Ta3Nb6Al2V in I-43m | ML-r²SCAN | net magnetization: 0.02 T
Na4Pu3HfS8 in R-3m | ML-r2SCAN+rVV10 | net magnetization: 0.50 T
CoCu2Zr2 in P4/mbm, #127 | ML-r²SCAN | net magnetization: 0.01 T
Ti5SiHg2IrPt4 in Pbam | ML-r²SCAN | net magnetization: 0.02 T